Estimated by a model fitted to DFT

Q: What does ML-r2SCAN+rVV10 give for orthorhombic YF3(010) grown on orthorhombic Ag2SiO3(011)?
A: The interface separation energy is 0.74 J m-2.

Task: estimate the ML-r2SCAN+rVV10 result for 1T-PdTe2(0001) grown on hexagonal Zn(0001).
Answer: interface separation energy 0.78 J m-2

Q: What does ML-r2SCAN+rVV10 give for rhombohedral CsICl2(10-11) grown on GaSe(0001) [P6_3/mmc]?
A: The interface separation energy is 0.21 J m-2.

Q: What does ML-r2SCAN+rVV10 give for I4/mmm In(110) on F-43m BAs(100) (remark: this method failed a lab check: work of separation)?
A: The interface separation energy is 1.86 J m-2.

Task: estimate the ML-r2SCAN+rVV10 result for tetragonal W5Si3(110) grown on tetragonal AlInP2(112) [zincblende (110)] (remark: this method failed a lab check: work of separation).
Answer: interface separation energy 2.44 J m-2

Task: estimate the ML-r2SCAN+rVV10 result for WC-type ZrTe(10-11) grown on cubic AlSb(110) (remark: this method failed a lab check: work of separation).
Answer: interface separation energy 1.43 J m-2

Q: What does ML-r2SCAN+rVV10 give for cubic Cu3Au(100) grown on orthorhombic IrSi(101)?
A: The interface separation energy is 3.48 J m-2.

Task: estimate the ML-r2SCAN+rVV10 result for Pm-3m SrTl(110) on Cmcm BaPdS2(010) (remark: this method failed a lab check: work of separation).
Answer: interface separation energy 1.09 J m-2

Task: estimate the ML-r2SCAN+rVV10 result for orthorhombic KAs(001) grown on cubic KCl(110).
Answer: interface separation energy 0.47 J m-2

Q: What does ML-r2SCAN+rVV10 give for Mo2C(101) with a Pd(001) overlayer (remark: this method has passed no lab check, and failed one on pairs that react)?
A: The work of interfacial separation per unit area is 4.04 J m-2.

Q: What does ML-r2SCAN+rVV10 give for rhombohedral Bi(01-12) grown on tetragonal W2B(101)?
A: The interface separation energy is 2.42 J m-2.

Q: What does ML-r2SCAN+rVV10 give for tetragonal CuGaS2(110) grown on cubic Li2Se(110)?
A: The interface separation energy is 0.45 J m-2.